Machine-learning estimates, not calculations

Q: What does surrogate DFT-r2SCAN give for $\mathrm{O_{i}}$ diffusion in AlAs (q=-2)?
A: The migration barrier is 2.08 eV.

Task: estimate the ML-DFT-r2SCAN result for vacancy-mediated Be diffusion on the Ru sublattice in Ru.
Answer: migration barrier 1.71 eV